Estimates, from a fitted model

# ML-estimated thermal conductivity k [W/(m K)]; ML-estimated linear thermal expansion coefficient [10⁻⁶/K]; ML-estimated formation enthalpy [eV/atom]; ML-estimated elastic modulus E [GPa]
Cd0.83Mn0.17Te: 1.7 5.9 -0.50 35.9
Na(NiSe)2: 4.8 25.3 -0.56 52
CsAsO3: 1.7 27.4 -1.8 28.2
GaBiSe3: 0.75 11.0 -0.52 40.8
CsPF6: 1.3 34.7 -3.0 15.0
SrTe4(AsS4)6: 1.0 18.7 -0.18 26.0
Cd0.5Ca0.5F2: 2.8 18.3 -3.3 88
Mn0.679Cu0.291Fe0.02Mg0.005CO3: 4.1 11.4 -1.6 98
Er6MnSe2: 1.4 13.4 -0.9 90
Ca2.88Zn0.009Fe0.081Mn0.03Al2Si3O12: 6.7 6.6 -3.4 258
LiAgI2: 0.39 26.2 -0.8 15.6
Cu0.08Ni0.92: 140 13.1 -0.03 216
RuSe0.75O1.25: 10 7.3 -1.0 251
Tl0.9Na0.1AgS: 0.28 22.9 -0.28 28.4
Zr0.39Ti0.61CoSb: 13 8.8 -0.70 194
CaIn2Se4: 1.2 13.7 -1.1 44.8
MnYSe: 3.2 13.3 -1.3 94
BaCuSb: 2.6 15.3 -0.75 76
Li3AsSe3: 1.1 25.0 -0.9 30.2
Cu0.68Ag0.3In0.96Ga0.04Te2: 1.6 8.6 -0.31 47.8
Hf0.8Sn0.2Se2: 2.6 11.4 -1.2 55
Al2Pd: 100 11.0 -0.65 115
TiPdAs2: 8 12.6 -0.69 131
Pnma KAgTe: 0.8 28.0 -0.71 33.7